These calculated values have been blurred a little, so none is exact

formula  symmetry  system  theory  remark  result
ZnTe  F-43m  Fe on interstitial sites in charge state 0, zinc-blende, unpaired electrons: 2  approximate r2SCAN  The search reached its limit of time before it had tried every likely hop, so a lower path is likelier than usual; By HSE06's final energies the form with 4 unpaired electrons is 0.06 eV lower, but its own barrier failed a test  activation energy for migration (in all three dimensions) 0.51 eV
InGaAs2  P-4m2  Br in interstitial configuration, q = +1, ordered zinc-blende  approximate HSE06  -  migration barrier (within the (0 0 1) plane) 1.08 eV
orthorhombic nickel monosilicide  Pnma, no. 62  diffusion of Ni-site vanadium via Ni vacancies, orthorhombic  approximate r2SCAN  The search reached its limit of time before it had tried every likely hop, so a lower path is likelier than usual  migration barrier (along [0 1 0]) 2.05 eV
SrTiO3  I4/mcm  Al on interstitial sites [+3], tetragonal  approximate HSE06  -  migration enthalpy (in all three dimensions) 0.35 eV
Si3N4  P63/m  Ta_i, q = +2, β-phase, unpaired electrons: 3  approximate r2SCAN  -  migration barrier (along [0 0 1]) 1.74 eV
monoclinic ZrO2  -  +2 state of Hf on interstitial sites  approximate r2SCAN  -  kinetic barrier to long-range diffusion (along [1 0 0]) 2.63 eV
Au  -  Ta on Au moving with a neighbouring V_Au, fcc  approximate r2SCAN  -  energy barrier for diffusion (excluding formation) (in all three dimensions) 2.03 eV
HfZrO4  Pc  N interstitial in the -3 charge state, ordered ferroelectric  approximate r2SCAN  -  kinetic barrier to long-range diffusion (along [1 0 0]) 1.31 eV
TiN  Fm-3m  vacancy-mediated In diffusion, rock-salt, on Ti's site, paired with a vacancy of Ti  approximate r2SCAN  -  long-range migration barrier (in all three dimensions) 4.05 eV
GeO2  P42/mnm  P migration by the interstitial mechanism, rutile, charge +3  approximate HSE06  -  migration barrier (in all three dimensions) 2.58 eV
Si2N2O  Cmc21  interstitial platinum diffusion, orthorhombic, charge 0  approximate r2SCAN  -  kinetic barrier to long-range diffusion (along [0 0 1]) 0.88 eV